Machine-learning estimates, not calculations

ML-estimated HSE06 gives the Ga–O complex (Ga$_\text{Si}$–O$_\text{N}$) in β-silicon nitride in P6$_{3}$/m a binding energy (positive if they attract) (between neutral defects) of 4.87 eV.
ML-estimated HSE06 predicts that F on C's site next to interstitial vanadium (V, which isn't a vacancy) in 4H-SiC in P63mc (remark: shallow levels aren't counted) has a transition level below conduction band (+3/+2) of 2.51 eV.
estimated HSE06 predicts that the W–Zn complex (W$_\text{Hf}$–Zn$_\text{Zr}$) in monoclinic ordered Hf$_{0.5}$Zr$_{0.5}$O$_{2}$ in Pc (an ordered alloy) (remark: shallow levels aren't counted) has a transition level above valence band (-5/-6) of 5.55 eV.
ML-r²SCAN predicts that diffusion of interstitial W in bulk 2H-molybdenum(IV) sulfide (q=+4) has a migration barrier of 1.47 eV.